* Li3UO4 in I4/mmm: ML-r2SCAN+U splitting between the top valence band and the next same-spin band 1.10 eV
* In₄Al₂S₉ in #44: ML-r2SCAN+rVV10 and r2SCAN longitudinal g_max 68 mV m/N
* johachidolite (AlCaB₃O₇): ML-DFT-r2SCAN c_v at 298 K 0.78 J/(g K)
* SrMnSnF6 in P3: ML-r2SCAN+U and HSE06 largest energy harvesting figure of merit e_31,f²/ε 6.8 GPa
* K₅MnNd₃ in #193: ML-r2SCAN+rVV10 bulk modulus (K) 10 GPa
* V₂AgTlO₆ in #15: ML-r2SCAN shifted to the HSE06 gap birefringence in the long-wavelength limit 0.15
* C₅H₉N₂NaAs₆ in #47: ML-r2SCAN+rVV10 Θ_D from the first moment of the phonon DOS 1690 K
* Ni₃Al₂Ge₃As₆O₂₁ in #62: ML-DFT-HSE06 lowest energy among non-FM spin configurations, referenced to FM -5 meV per magnetic atom